formula, space group, functional, long-wavelength birefringence
TlClO4, "P2_1/c, No. 14", ML-r²SCAN shifted to the HSE06 gap, 0.0175